Estimated by a model fitted to DFT

[ML-predicted HSE06] tungstenite (WS2) in P63/mmc, B on W's site next to Ga on W's site (remark: shallow levels aren't counted): thermodynamic -2/-3 level above the valence band = 1.03 eV
[ML-HSE06] corundum (Al2O3), Sr-on-Al substitution with one Nb atom in place of a host Al atom as its nearest neighbour (remark: shallow levels aren't counted): -1/-2 ionization level above the VBM = 7.43 eV
[ML-HSE06] zinc-blende GaSb, extra, interstitial chromium atom beside chlorine at an antimony site (remark: shallow levels aren't counted): location of ε(+2/+1) above the valence band edge = 0.28 eV
[surrogate HSE06] cuprite Cu2O, single F interstitial with N occupying one O site as its nearest neighbour (remark: shallow levels aren't counted): thermodynamic charge transition level (-1/-2) from the valence band = 1.48 eV
[ML-estimated HSE06] alpha-quartz SiO2 in P3221, Ga on Si's site next to Te on O's site (remark: shallow levels aren't counted): energy of the +1/0 transition above the valence band top = 2.64 eV
[estimated HSE06] monoclinic ZrO2 in P21/c, complex of Al substituting for Zr and C substituting for Zr (remark: shallow levels aren't counted): ε(+3/+2) above the valence band maximum = 0.47 eV
[ML-predicted HSE06] wurtzite AlN, tungsten at an aluminum site beside iron in place of one aluminum atom (remark: shallow levels aren't counted): +1/0 thermodynamic level (from VBM) = 3.02 eV
[estimated HSE06] bixbyite Sc2O3, complex of a N_O substitution and interstitial Cl (remark: shallow levels aren't counted): transition level above valence band (+3/+2) = 1.34 eV